Calculated results with some random noise added

1. monoclinic HfO2, 1NN complex of a single Ba atom replacing Hf with La occupying one Hf site: approximate HSE06 (remark: the host may rearrange around Ba_Hf–La_Hf(-1); the host may rearrange around Ba_Hf(0)) defect-pair binding energy for Ba_Hf(0) + La_Hf(-1) → Ba_Hf–La_Hf(-1) 0.85 eV